Estimates for ideal, clean interfaces

compound & functional & remark & work of interfacial separation [J m⁻²] \\
\hline
Pm-3m Cu3Au(110) on P63/mmc CuS(0001) & estimated r²SCAN+rVV10 & - & 1.86 \\
Pm-3m SrHg(110) on Im-3m V(100) & estimated r²SCAN+rVV10 & - & 1.92 \\
P4/mmm CoPt(101) on Pm-3m NiAl(111) & estimated r²SCAN+rVV10 & - & 3.66 \\
hexagonal tungsten carbide (10$\bar{1}$1)/orthorhombic sodium tetrafluoroaluminate (010) stack & estimated r²SCAN+rVV10 & this method failed a lab check: work of separation & 0.52 \\
Pa-3 PdSb2(110) on Fm-3m Cu(100) & estimated r²SCAN+rVV10 & - & 2.28 \\
hexagonal palladium monotelluride (10$\bar{1}$0)/trigonal platinum diselenide (0001) stack & estimated r²SCAN+rVV10 & - & 0.36 \\
monoclinic germanium disulfide (001)/tetragonal digallium pentatelluride (100) stack & estimated r²SCAN+rVV10 & - & 0.17 \\
hexagonal titanium aluminum carbide 312 (0001)/tetragonal dihafnium silicide (101) stack & estimated r²SCAN+rVV10 & - & 3.69 \\